Estimates, from a fitted model

compound | ML-estimated band gap [electron-volts]
Ag2GeTeS2: 1.3
CaMg₁.₅₈Ni₀.₄₂N₂ (calcium magnesium nickel nitride): 1.8
Na₆PBrS₅: 3.3
Ga₀.₇₁Cu₀.₇₃₅Ge₀.₂₅₆₅P₀.₀₂₈₅S₂: 2.2
In0.8Ni0.2TaO4: 4.2
ZrAgSO₃F₃: 4.2
Au₀.₂₅Fe₀.₇₅I (gold iron iodide): 2.2
Cs₁₃As₄Br₃N₁₀: 2.5
Fe₀.₉₇Sb₁.₉₉As₀.₀₁₄P₀.₀₀₆O₄: 1.9
Tc0.5W0.5Cl4: 1.6
LiBi3(ClS2)2: 1.4
Ag2Pd0.9Pt0.1O2: 0.31
NbTl₃Cl₄ (niobium thallium chloride): 1.8
Ti0.1Sn0.9F2: 3.5
C₃Ba₄.₉₂Mn₀.₀₈O₁₁: 4.3
orthorhombic Rb₂Se₀.₉₄O₀.₀₆ (Pnma, no. 62): 2.4
Na₁.₈₄K₀.₁₆CdGe₂S₆: 2.7
CdBi₆CS₈I₅: 1.4
AlTl₂InTe₄ (aluminum thallium indium telluride): 1.0
NaSr₂Cu₃S₅ (sodium strontium copper sulfide): 0.80
Nd2HfSe5: 0.8
Ge₀.₁₃₁Sn₀.₇₉₇Hg₀.₀₀₂₂Mn₀.₀₆₉₈Te: 0.36
tetragonal EuO₀.₉Ge₀.₁Cl (P4/nmm, no. 129): 2.4
Rb₁.₆Ag₀.₄SnS₃ (rubidium silver tin sulfide): 2.3